Source of all values: a machine-learned model estimating the named method's output, not calculations or measurements. Some random noise has been added.

Entry for a single lithium interstitial at the boundary between Si(001) and a film of a-Ga0.9Al0.1O1.5 (remark: an idealized interface; a learned potential made the glass): ML-predicted r2SCAN meta-GGA segregation energy per dopant atom = -2.20 eV.
Note that the ML-predicted HSE06 hybrid DFT binding energy (positive if they attract) (between neutral defects) for the Al-Ge pair (Al_i–Ge_In) in zinc-blende InP (F-43m, no. 216) is 0.3 eV.
Going by ML-predicted r2SCAN meta-GGA, the segregation energy (negative when the best interface site is more stable than a site inside the semiconductor) for selenium on a host lattice site in the interfacial region of a-Al0.6Hf0.4O1.7/SiGe(001) (remark: an idealized interface; a learned potential made the glass) should be -1.7 eV.
What does ML-predicted r2SCAN meta-GGA give for the relaxed interfacial work of separation of the Au(001)/Si-terminated CoSi(111) (FeSi type) interface with chlorine at 0.94 monolayer coverage (remark: not checked against measurements)? 0.49 J/m2.
The ML-predicted r2SCAN meta-GGA result for the energy of segregation (dopant at the optimal interface site minus dopant in the semiconductor) of bismuth on a host lattice site at the boundary between Ge(111) and a film of Be (hcp) (remark: an idealized interface) is -0.3 eV.
ML-predicted r2SCAN meta-GGA predicts the interface segregation energy for a substitutional antimony atom at the boundary between Si(110) and a film of YB12 (remark: an idealized interface) to be about -0.5 eV.
The predicted E$_{bind}$ (positive means attraction) for neutral pair from neutral constituents for a vacancy on the Ge sublattice paired with Sb incorporated on the Si sublattice in zinc-blende Si$_{0.5}$Ge$_{0.5}$ (F$\bar{4}$3m, ordered alloy), using ML-predicted HSE06 hybrid DFT, is 1.6 eV.
System: a film of V(110) on LaInO3(100) (orthorhombic perovskite type) with hydrogen at a dose of 4.3e14 cm^-2 at the interface (remark: this method failed a lab check: a work of adhesion's change between two substrates); functional: ML-predicted r2SCAN+rVV10; relaxed interfacial work of separation: about 3.1 J/m2.
This section concerns the Sr5Ge3/Si(110) heterointerface hosting one zirconium atom in an interstitial position (remark: an idealized interface), whose dopant segregation energy in ML-predicted r2SCAN meta-GGA is -2.28 eV.
According to ML-predicted HSE06 hybrid DFT, the total binding energy (energy released on assembling the neutral cluster from isolated neutral defects) for a vacancy decorated with three Bi and one B on adjacent substitutional sites in diamond-cubic Ge (Fd-3m) equals 5.3 eV.
Modelling a film of Ir(111) on ZnO(10-10) (wurtzite type) with 8.0 atoms/nm² of nitrogen at the interface (remark: this method failed a lab check: a work of adhesion's change between two substrates) with ML-predicted r2SCAN+rVV10, one finds that the film-substrate work of separation (including relaxation, with the impurity remaining on the surface where it is more stable) is 0.7 J/m2.
For the vacancy–Te complex (V(C)–Te(C)) in zinc-blende SiC, ML-predicted HSE06 hybrid DFT gives the E_bind (positive = bound) for neutral pair from neutral constituents as about 2.9 eV.
